Machine-learning estimates, not calculations

crystal  symmetry  system  functional  binding energy (positive if they attract) (between neutral defects) [eV]
monoclinic HfO2  No. 14  complex formed by Hf-site Sc and O-site Te  ML-estimated HSE06 hybrid DFT  2.12